Rough figures, taken from calculations and perturbed at random

{"compound": "α-quartz SiO2", "space_group": "P3221", "system": "Mg_Si substitutional defect directly beside K at an interstitial site", "method": "approximate HSE06", "remark": "the host may rearrange around Mg_Si–K_i(-3); Mg_Si–K_i(-3) may not be converged; at or just beyond a band edge in HSE06", "(-1/-3) level measured from the valence band maximum [eV]": 7.76}
{"compound": "beta-Ga2O3", "space_group": "C2/m", "system": "nearest-neighbor pair of S substituting for O and Fe at a Ga site", "method": "approximate HSE06", "position of the +2/0 level above the VBM [eV]": 1.97}
{"compound": "wurtzite ZnO", "system": "Ga on Zn's site next to a vacancy of Zn", "method": "approximate HSE06", "(+1/0) level measured from the valence band maximum [eV]": 0.62}
{"compound": "monoclinic HfO2", "system": "W occupying one Hf site and the V_O defect on neighbouring sites", "method": "approximate HSE06", "remark": "some electrons of W_Hf–v_O(-3) may be the host's own", "(-2/-3) level measured from the valence band maximum [eV]": 5.2}
{"compound": "wurtzite GaN", "system": "single Li atom replacing Ga and Mg on the Ga sublattice on neighbouring sites", "method": "approximate HSE06", "energy of the -2/-3 transition above the valence band top [eV]": 1.67}
{"compound": "4H-SiC", "space_group": "P63mc", "system": "nearest-neighbor pair of a V_Si vacancy and P at a Si site", "method": "approximate HSE06", "remark": "P_Si–v_Si can rearrange into a lower defect", "-2/-3 level, VBM-referenced [eV]": 2.7}
{"compound": "α-Al2O3", "system": "nearest-neighbour configuration of one Mg atom in place of a host Al atom and a vacant Al site", "method": "approximate HSE06", "remark": "Mg_Al–v_Al(+1) can rearrange into a lower defect; the host may rearrange around Mg_Al–v_Al(+1); Mg_Al–v_Al(0) can rearrange into a lower defect; Mg_Al–v_Al can rearrange into a lower defect", "energy of the +1/0 transition above the valence band top [eV]": 1.65}
{"compound": "Hf0.5Zr0.5O2 in hafnia's polar orthorhombic form, with Hf and Zr in alternate (001) planes", "system": "C-on-O substitution paired with N at a site normally held by O at nearest-neighbour distance", "method": "approximate HSE06", "remark": "a level of C_O–N_O may be missing", "transition level above valence band (+3/+1) [eV]": 3.25}
{"compound": "crystalline InGaZnO4, with Ga and Zn ordered in rows", "system": "vacancy on the indium site", "method": "approximate HSE06", "thermodynamic -2/-3 level above the valence band [eV]": 1.3}
{"compound": "monoclinic ZrO2", "system": "Ba_Zr substitution", "method": "approximate HSE06", "remark": "the host may rearrange around Ba_Zr(+1); a lower state of Ba_Zr(+1) may be missing; the host may rearrange around Ba_Zr(0)", "+1/0 thermodynamic level (from VBM) [eV]": 0.45}
{"compound": "hexagonal La2O3", "system": "F-on-O substitution with the O monovacancy as its nearest neighbour", "method": "approximate HSE06", "transition level above valence band (-2/-3) [eV]": 5.44}